LiPO3 (Pnma) was studied in ML-r²SCAN, where its DOS effective mass m_d* of the conduction band equals 0.6 mₑ. Within ML-r2SCAN+rVV10, CdFr₂S₂ (#72) is found to have a DOS effective mass m_d* of the conduction band of 0.26 mₑ. Within ML-r²SCAN, Ca₂CeCu₂Se₅ (#119) is found to have a DOS effective mass m_d* of the conduction band of 27 mₑ. Within ML-r2SCAN+rVV10, NpSe2I2 (R3) is found to have a DOS effective mass m_d* of the conduction band of 14 mₑ. Within ML-r²SCAN, GeHN₃Sr₃ (#15) is found to have a DOS effective mass m_d* of the conduction band of 0.5 mₑ. Within ML-r2SCAN+rVV10, Ba3SnS5 (I4/mcm) is found to have a DOS effective mass m_d* of the conduction band of 0.8 mₑ. Within ML-r²SCAN, In₂O₁₅Te₄ (#2) is found to have a DOS effective mass m_d* of the conduction band of 0.3 mₑ. Ag₄MgSe₈Sn₂Sr (#8) was studied in ML-r2SCAN+rVV10, where its DOS effective mass m_d* of the conduction band equals 0.16 mₑ. Cu₂Ge₃O₈ (#12) was studied in ML-r2SCAN+U, where its DOS effective mass m_d* of the conduction band equals 11 mₑ. H₈O₈S₂ (#19) was studied in ML-r2SCAN+rVV10, where its DOS effective mass m_d* of the conduction band equals 0.7 mₑ. Within ML-r²SCAN, RbNi3SbO6 (R-3c) is found to have a DOS effective mass m_d* of the conduction band of 0.4 mₑ. Al₂Br₈Zn (#12) was studied in ML-r2SCAN+rVV10, where its DOS effective mass m_d* of the conduction band equals 0.5 mₑ. Ba2AgBiS4 (Fmm2) was studied in ML-r²SCAN, where its DOS effective mass m_d* of the conduction band equals 0.6 mₑ. Within ML-r2SCAN+rVV10, CsNa2P (Pmmn) is found to have a DOS effective mass m_d* of the conduction band of 0.18 mₑ. Within ML-r2SCAN+rVV10, C5H5MgN4 (Pca21) is found to have a DOS effective mass m_d* of the conduction band of 7 mₑ. Within ML-r²SCAN, Fr2MgH4 (Pnma) is found to have a DOS effective mass m_d* of the conduction band of 0.9 mₑ.